Approximate values from a learned model for known or invented materials (not first-principles results):

With ML-r2SCAN+U, we obtain for Mg13 Ni4 O18 V1 (C2) a ratio of bulk to shear moduli (K/G) of 1.42.

Calculations on Ge1 Ir2 Se4 (I4/mmm) with ML-r2SCAN yield a ratio of bulk to shear moduli (K/G) of 1.96.

Calculations on O16 W1 Y14 Zn1 (P4/mmm) with ML-r2SCAN+U yield a ratio of bulk to shear moduli (K/G) of 1.89.

With ML-r2SCAN, we obtain for Mo1 Pt3 Sn2 (P4/mmm) a ratio of bulk to shear moduli (K/G) of 3.62.

With ML-r2SCAN+U, we obtain for Ca3 La1 Mn4 O10 (Pm) a ratio of bulk to shear moduli (K/G) of 2.00.

With ML-r2SCAN, we obtain for Ga18 Lu2 Ru4 V21 Y12 (Im-3m) a ratio of bulk to shear moduli (K/G) of 1.74.

With ML-r2SCAN, we obtain for Bi2 Rh1 Ti6 (P-62m) a ratio of bulk to shear moduli (K/G) of 2.26.

With ML-r2SCAN+rVV10, we obtain for C₁₆H₂₀CaO₁₂Sb₂ (P-1) a ratio of bulk to shear moduli (K/G) of 2.31.